Zr in Ta at 750 K / ML-r2SCAN / grain-boundary segregation free energy ΔG<sub>seg</sub> -0.52 eV
orthorhombic GeS<sub>18</sub>Si<sub>2</sub>Sn<sub>6</sub> in No. 24 / ML-r2SCAN+rVV10 / formation energy from the elements -0.49 eV/atom